Estimated by a model fitted to DFT

Calculations on a nearest-neighbor pair of phosphorus substituting for zinc and boron replacing a zinc atom in wurtzite ZnO with estimated HSE06 yield a charge-conserving binding energy for B_Zn(+1) + P_Zn(+3) → B_Zn–P_Zn(+4) of -0.76 eV.

With ML-HSE06, we obtain for the first-neighbour pair formed by the Si_Zr substitutional defect and an interstitial Mn atom in monoclinic ZrO2 (P21/c) a E_B (neutral) of 1.05 eV.

With ML-predicted HSE06, we obtain for a complex of a single Hf atom replacing La and a single Be atom replacing La at nearest-neighbour separation in hexagonal La2O3 a charge-conserving binding energy for Be_La(-1) + Hf_La(+1) → Be_La–Hf_La(0) of 0.5 eV.

With estimated HSE06, we obtain for Zr at a site normally held by Ga adjacent to one Nb atom in place of a host Ga atom in β-Ga2O3 (C2/m) a E_B (neutral) of 0.15 eV.

With ML-r2SCAN, we obtain for Zr migration by the vacancy mechanism in BAs (F-43m) (zinc-blende, on B's site, paired with a vacancy of B, charge -4) a migration barrier of 3.69 eV.

With ML-predicted HSE06, we obtain for O replacing a N atom beside a Cl atom occupying a N site in orthorhombic Si2N2O (remark: shallow levels aren't counted) a location of ε(+3/+1) above the valence band edge of 2.62 eV.

Calculations on a complex of a Fe_Be substitution and gallium on the oxygen site in wurtzite BeO (P63mc) with ML-estimated HSE06 (remark: shallow levels aren't counted) yield an energy of the +1/0 transition above the valence band top of 3.58 eV.

Calculations on P on F's site next to a vacancy of F in CaF2 (Fm-3m) with estimated HSE06 (remark: shallow levels aren't counted) yield a transition level above valence band (0/-1) of 5.35 eV.

With ML-estimated HSE06, we obtain for one Li atom in an interstitial position directly beside interstitial Be in wurtzite GaN a binding energy (positive if they attract) (Be_i(+2) + Li_i(+1) → Be_i–Li_i(+3)) of -0.76 eV.

With ML-estimated r2SCAN, we obtain for Ti migration by the interstitial mechanism in Y2O3 (Ia-3) (bixbyite, charge +3) a migration barrier of 1.95 eV.

With estimated HSE06, we obtain for the nearest-neighbour configuration of substitutional Zr on the Hf site and an extra H atom between lattice sites in monoclinic HfO2 (P21/c) (remark: shallow levels aren't counted) a +1/-1 ionization level above the VBM of 4 eV.

With ML-predicted HSE06, we obtain for a nearest-neighbor pair of Sn on the Si site and Pd substituting for Si in silicon a binding energy of the pair in charge state -1 of 0.13 eV.

Calculations on Sn_Mg bound to a nearest-neighbour Mg vacancy [-2] in MgO (Fm-3m) (rock-salt) with ML-predicted r2SCAN yield a migration barrier of 2.46 eV.

With estimated HSE06, we obtain for the Sn_C substitutional defect directly beside Al on the Si sublattice in 4H-SiC (P63mc) (remark: shallow levels aren't counted) a transition level above valence band (0/-1) of 1.62 eV.

Calculations on the S_O-Ni_i complex in c-In2O3 with ML-HSE06 yield a binding energy evaluated at mid-gap of -0.23 eV.

With surrogate HSE06, we obtain for a nearest-neighbor pair of Mg on the Ti site and C substituting for O in tetragonal SrTiO3 (remark: shallow levels aren't counted) a +2/-2 charge-state transition energy above the VBM of 2.81 eV.

Calculations on Sb on Zn's site next to a vacancy of Zn in zinc-blende ZnS with ML-HSE06 yield a binding energy (positive if they attract) (Sb_Zn(+1) + v_Zn(-2) → Sb_Zn–v_Zn(-1)) of 1.05 eV.

Calculations on a single Cu interstitial directly beside Cr at an interstitial site in zinc-blende GaAs with ML-HSE06 yield a binding energy (attraction positive) for Cr_i(0) + Cu_i(-1) → Cr_i–Cu_i(-1) of 0.61 eV.

With surrogate HSE06, we obtain for K on Ti's site next to interstitial F in anatase TiO2 (I41/amd) a Fermi-level-dependent binding energy at the host's own trapped hole's level of 0.51 eV.

Calculations on a complex of an extra Be atom between lattice sites and an interstitial N atom at nearest-neighbour separation in α-Al2O3 with ML-estimated HSE06 yield a binding energy with pair and constituents neutral of 3.36 eV.

With ML-estimated HSE06, we obtain for yttrium at an indium site beside carbon substituting for phosphorus in zinc-blende InP (F-43m) a Fermi-level-dependent binding energy at mid-gap of 0.08 eV.

Calculations on a nearest-neighbor pair of substitutional C on the O sublattice and Al at a Sn site in rutile SnO2 with estimated HSE06 (remark: shallow levels aren't counted) yield a thermodynamic charge transition level (+3/+1) from the valence band of 2.03 eV.

Calculations on Nb substituting Zn and migrating via a Zn vacancy [-2] in ZnTe (zinc-blende) with estimated r2SCAN yield a migration barrier of 1.6 eV.

With ML-HSE06, we obtain for Be substituting for Ge beside Al on the Ge site in diamond-cubic Ge (remark: shallow levels aren't counted) a ε(-1/-2) referenced to the valence band edge of 0.23 eV.

With surrogate r2SCAN, we obtain for interstitial Si carrying total charge +4 in SnO (tetragonal) a migration barrier of 1.34 eV.

Calculations on the Sn_C-Fe_i complex in C (Fd-3m) with ML-estimated HSE06 yield an association energy for Sn_C(0) + Fe_i(-1) → Sn_C–Fe_i(-1) of 1.16 eV.

With ML-HSE06, we obtain for one Nb atom in place of a host Si atom as a nearest neighbour of Ga on the Si sublattice in α-quartz SiO2 a binding energy (positive if they attract) (between neutral defects) of 4.38 eV.

Calculations on the 1NN complex of the Sc_Al substitutional defect with the Ca_Al substitutional defect in wurtzite AlN with estimated HSE06 yield a binding energy (positive if they attract) (Ca_Al(0) + Sc_Al(0) → Ca_Al–Sc_Al(0)) of 0.01 eV.

Calculations on the nearest-neighbour configuration of an interstitial Na atom and interstitial F in α-quartz GeO2 (P3121) with ML-predicted HSE06 (remark: shallow levels aren't counted) yield a ε(+1/0) above the valence band maximum of 0.98 eV.

With ML-HSE06, we obtain for As at a site normally held by Ge paired with a single Ni interstitial at nearest-neighbour distance in SiGe, ordered as zinc blende (the real alloy is random) (remark: shallow levels aren't counted) a thermodynamic charge transition level (+1/0) from the valence band of 1.05 eV.

Calculations on Ca substituting Ti and migrating via a Ti vacancy in Ti (hcp) with surrogate r2SCAN yield a migration enthalpy of 0.96 eV.

With surrogate HSE06, we obtain for Sr substituting for Cd beside an I_Te substitution in zinc-blende CdTe a complex binding energy with E_F at mid-gap of 0.18 eV.